ML-r2SCAN predicts that Mg₂Ni₃Si₅ (#36) has an estimated VBM–CBM gap of 0.00 eV. ML-r2SCAN gives Co₂Dy₂Sn (#71) (remark: 4f levels left out) an estimated VBM–CBM gap of 0.00 eV. ML-r2SCAN predicts that As₂CuY₂ (#129) has an estimated VBM–CBM gap of 0.00 eV. ML-r2SCAN gives Au₃Hf₈RhRu₄ (#225) an estimated VBM–CBM gap of 0.00 eV.